Machine-learning estimates for real and hypothetical materials (not simulated directly)

a-(SrO)0.689(K2O)0.13(PbO)0.181 / ML-r²SCAN with HSE06's shift (remark: a learned potential made the glass; this method failed a lab check) / predicted Tauc gap: 2.82 eV
amorphous Si29Nb17S54 / ML-r²SCAN with HSE06's shift (remark: a learned potential made the glass; this method failed a lab check) / predicted Tauc gap: 1.84 eV
a-(TiO2)0.677(BaO)0.156(ZrO2)0.125(Nb2O5)0.042 / ML-r²SCAN with HSE06's shift (remark: a learned potential made the glass; this method failed a lab check) / predicted Tauc gap: 4.23 eV
a-Ge45Te4S51 / ML-r²SCAN with HSE06's shift (remark: a learned potential made the glass; this method failed a lab check) / predicted Tauc gap: 1.22 eV
a-Al0.58Hf0.27Si0.15O1.42N0.194 / ML-r²SCAN with HSE06's shift (remark: a learned potential made the glass; this method failed a lab check) / predicted Tauc gap: 5.01 eV
amorphous Ti65Sn35 oxide / ML-r²SCAN with HSE06's shift (remark: a learned potential made the glass; this method failed a lab check) / predicted Tauc gap: 3.87 eV
amorphous Zn77Ge14Mo9 oxide / ML-r²SCAN with HSE06's shift (remark: a learned potential made the glass; this method failed a lab check) / predicted Tauc gap: 3.11 eV
a-Hf0.62La0.25Al0.13Ox / ML-r²SCAN with HSE06's shift (remark: a learned potential made the glass; this method failed a lab check) / predicted Tauc gap: 5.57 eV
a-(Y2O3)0.192(La2O3)0.178(SiO2)0.342(ZrO2)0.288 / ML-r²SCAN with HSE06's shift (remark: a learned potential made the glass; this method failed a lab check) / predicted Tauc gap: 5.56 eV
a-W14Sb40Te46 / ML-r²SCAN with HSE06's shift (remark: a learned potential made the glass; this method failed a lab check) / predicted Tauc gap: 0.72 eV
amorphous Zr74Fe26 oxide / ML-r²SCAN with HSE06's shift (remark: a learned potential made the glass; this method failed a lab check) / predicted Tauc gap: 4.39 eV
a-Al₀.₆₂Si₀.₃₈O₁.₅₇N₀.₀₈ / ML-r²SCAN with HSE06's shift (remark: a learned potential made the glass; this method failed a lab check) / predicted Tauc gap: 5.90 eV
a-Ga41Si25Te26Se8 / ML-r²SCAN with HSE06's shift (remark: a learned potential made the glass; this method failed a lab check) / predicted Tauc gap: 0.99 eV
a-(WO3)0.93(TiO2)0.07 / ML-r²SCAN with HSE06's shift (remark: a learned potential made the glass; this method failed a lab check) / predicted Tauc gap: 3.94 eV
a-Ga18Ge29Se53 / ML-r²SCAN with HSE06's shift (remark: a learned potential made the glass; this method failed a lab check) / predicted Tauc gap: 1.10 eV
amorphous Ta78N13Al9 oxynitride with 68% N / ML-r²SCAN with HSE06's shift (remark: a learned potential made the glass; this method failed a lab check) / predicted Tauc gap: 3.19 eV
amorphous Ga60Al17Zr16La7 oxide / ML-r²SCAN with HSE06's shift (remark: a learned potential made the glass; this method failed a lab check) / predicted Tauc gap: 4.54 eV
amorphous Zr58Nb35Sr7 oxide / ML-r²SCAN with HSE06's shift (remark: a learned potential made the glass; this method failed a lab check) / predicted Tauc gap: 4.44 eV
a-(HfO2)0.508(TiO2)0.362(Al2O3)0.13 / ML-r²SCAN with HSE06's shift (remark: a learned potential made the glass; this method failed a lab check) / predicted Tauc gap: 4.28 eV
amorphous Mo40W35Ba25 oxide / ML-r²SCAN with HSE06's shift (remark: a learned potential made the glass; this method failed a lab check) / predicted Tauc gap: 4.27 eV
amorphous Al62W31Ta7 oxide / ML-r²SCAN with HSE06's shift (remark: a learned potential made the glass; this method failed a lab check) / predicted Tauc gap: 4.33 eV
a-In5As44Se51 / ML-r²SCAN with HSE06's shift (remark: a learned potential made the glass; this method failed a lab check) / predicted Tauc gap: 1.39 eV
a-(HfO2)0.815(TiO2)0.127(Al2O3)0.058 / ML-r²SCAN with HSE06's shift (remark: a learned potential made the glass; this method failed a lab check) / predicted Tauc gap: 4.35 eV
a-Si0.71B0.29O0.49N0.91 / ML-r²SCAN with HSE06's shift (remark: a learned potential made the glass; this method failed a lab check) / predicted Tauc gap: 4.75 eV
a-Hf0.64La0.3Al0.06O0.891N0.619 / ML-r²SCAN with HSE06's shift (remark: a learned potential made the glass; this method failed a lab check) / predicted Tauc gap: 3.40 eV
a-Sb61Se39 / ML-r²SCAN with HSE06's shift (remark: a learned potential made the glass; this method failed a lab check) / predicted Tauc gap: 0.51 eV
a-Ge18As14Se68 / ML-r²SCAN with HSE06's shift (remark: a learned potential made the glass; this method failed a lab check) / predicted Tauc gap: 1.73 eV
a-Y0.62Al0.22P0.16O0.729N0.621 / ML-r²SCAN with HSE06's shift (remark: a learned potential made the glass; this method failed a lab check) / predicted Tauc gap: 3.77 eV
a-(La2O3)0.299(SiO2)0.584(SrO)0.117 / ML-r²SCAN with HSE06's shift (remark: a learned potential made the glass; this method failed a lab check) / predicted Tauc gap: 6.11 eV
amorphous Si48S32Y20 / ML-r²SCAN with HSE06's shift (remark: a learned potential made the glass; this method failed a lab check) / predicted Tauc gap: 1.97 eV
amorphous V oxide / ML-r²SCAN with HSE06's shift (remark: a learned potential made the glass; this method failed a lab check) / predicted Tauc gap: 3.86 eV
a-Ge21Te45Se34 / ML-r²SCAN with HSE06's shift (remark: a learned potential made the glass; this method failed a lab check) / predicted Tauc gap: 0.93 eV